Estimates, from a fitted model

Columns: ML-estimated room-temperature thermal conductivity [W/(cm K)]; ML-estimated bulk modulus [GPa]; ML-estimated Debye temperature [K]
C3Cl7 is 0.022 7.9 170
orthorhombic CdSiN2 (Pna2_1) is 0.15 182 560
Ir6K7O19 is 0.034 88 310
Si3P4Pd is 0.09 109 490
CoO4S4Br2 is 0.019 15.2 200
GaTbO3 is 0.057 188 510
monoclinic Al2Ca3P4 (C2/c) is 0.033 61 410
Cr3Te4Cl is 0.018 39.3 200
cubic TlCr1.23Ge0.77S4 (Fd-3m) is 0.010 46.1 230
Er2Gd2Yb2Si6O21 is 0.038 149 470
Na3Ga2F9 is 0.032 46.5 380
MgSr2As2 is 0.015 42.4 270
Zn0.96Cd0.04S is 0.10 76 330
Ba2PtO8H8 is 0.013 43.7 290
trigonal Bi2K3I6F3 (P-3m1) is 0.0036 17.9 130
Ba1.474Ca0.25H2.447F is 0.017 36.2 280
RbDy(MoO4)2 is 0.024 47.7 270
Os3GaCsP2O13 is 0.029 65 320
Eu6NaSbO12 is 0.029 136 370
Co0.7CuSn1.3S4 is 0.013 72 300
tetragonal NiSiP2 (I-42d) is 0.15 125 480
Ti6Pd5Se7 is 0.018 96 240
Ca0.45Sr0.55F2 is 0.042 72 410
KCsO is 0.012 24.6 160